## amorphous Ni₀.₆₅Si₀.₂₃Cu₀.₁₂
ML-DFT-r2SCAN results
remark: a learned potential made the glass
formation energy E_f: -0.26 eV/atom

## amorphous In72Ti28 oxide
ML-r2SCAN+rVV10 results
remark: a learned potential made the glass
formation energy E_f: -2.27 eV/atom

## amorphous Al₀.₉₁Ba₀.₀₉Ox
ML-r2SCAN+rVV10 results
remark: a learned potential made the glass
formation energy E_f: -3.24 eV/atom

## amorphous silicon boron oxynitride (Si₀.₉B₀.₁O₀.₄₃₃N₁.₀₁₁)
ML-r2SCAN+rVV10 results
remark: a learned potential made the glass
formation energy E_f: -1.51 eV/atom

## amorphous Ta₀.₄₈Si₀.₃₉Al₀.₁₃O₂.₁₇
ML-r2SCAN+rVV10 results
remark: a learned potential made the glass
formation energy E_f: -3.00 eV/atom

## amorphous Se₀.₇₅Te₀.₁₄Si₀.₀₉Ge₀.₀₂
ML-r2SCAN+rVV10 results
remark: a learned potential made the glass
formation energy E_f: -0.05 eV/atom

## amorphous GeNH (atomic ratio Ge:N:H = 35:46:19, 2.855 g/cm3)
ML-r2SCAN+rVV10 results
remark: a learned potential made the glass
formation energy E_f: -0.27 eV/atom

## amorphous In₀.₈₃W₀.₁₁Si₀.₀₆Ox
ML-r2SCAN+rVV10 results
remark: a learned potential made the glass
formation energy E_f: -1.94 eV/atom

## amorphous Hf47Ti20Zr17Si16 oxide
ML-r2SCAN+rVV10 results
remark: a learned potential made the glass
formation energy E_f: -3.50 eV/atom

## amorphous Se₀.₅Ge₀.₄₅As₀.₀₅
ML-r2SCAN+rVV10 results
remark: a learned potential made the glass
formation energy E_f: -0.12 eV/atom

## amorphous Ge₀.₄₃Pb₀.₃₄Bi₀.₂₃O₁.₅₅
ML-r2SCAN+rVV10 results
remark: a learned potential made the glass
formation energy E_f: -1.56 eV/atom

## amorphous Si55Hf34P11 oxide
ML-r2SCAN+rVV10 results
remark: a learned potential made the glass
formation energy E_f: -3.11 eV/atom

## amorphous Bi₀.₄₂Ta₀.₃₂Ti₀.₂₆O₁.₉₅
ML-r2SCAN+rVV10 results
remark: a learned potential made the glass
formation energy E_f: -2.52 eV/atom

## amorphous hafnium aluminum tantalum oxynitride (Hf₀.₅₂Al₀.₃₉Ta₀.₀₉O₀.₇₇₆N₀.₇₁₆)
ML-r2SCAN+rVV10 results
remark: a learned potential made the glass
formation energy E_f: -2.50 eV/atom

## amorphous Hf₀.₅₆Al₀.₃₃La₀.₁₁O₁.₇₈
ML-r2SCAN+rVV10 results
remark: a learned potential made the glass
formation energy E_f: -3.60 eV/atom

## amorphous HfTiOx (Hf:Ti = 85:15)
ML-r2SCAN+rVV10 results
remark: a learned potential made the glass
formation energy E_f: -3.68 eV/atom

## amorphous silicon strontium oxynitride (Si₀.₇₅Sr₀.₂₅O₀.₂₆₃N₀.₉₉₁)
ML-r2SCAN+rVV10 results
remark: a learned potential made the glass
formation energy E_f: -1.58 eV/atom

## amorphous Al₀.₆₄Si₀.₁₅La₀.₁₃Ba₀.₀₈O₁.₅₃
ML-r2SCAN+rVV10 results
remark: a learned potential made the glass
formation energy E_f: -3.28 eV/atom

## amorphous Si₀.₅₈Zr₀.₂₁Ge₀.₁₄Al₀.₀₇O₁.₉₇
ML-r2SCAN+rVV10 results
remark: a learned potential made the glass
formation energy E_f: -2.93 eV/atom

## amorphous Si88La12 oxide
ML-r2SCAN+rVV10 results
remark: a learned potential made the glass
formation energy E_f: -3.07 eV/atom

## amorphous Co69Fe23Ta8
ML-DFT-r2SCAN results
remark: a learned potential made the glass
formation energy E_f: 0.07 eV/atom

## amorphous Ta₀.₉Al₀.₀₅W₀.₀₅Ox
ML-r2SCAN+rVV10 results
remark: a learned potential made the glass
formation energy E_f: -2.99 eV/atom

## amorphous Ni56Zr15Al29
ML-DFT-r2SCAN results
remark: a learned potential made the glass
formation energy E_f: -0.44 eV/atom

## amorphous Hf₀.₈₆Ti₀.₁Ta₀.₀₄Ox
ML-r2SCAN+rVV10 results
remark: a learned potential made the glass
formation energy E_f: -3.66 eV/atom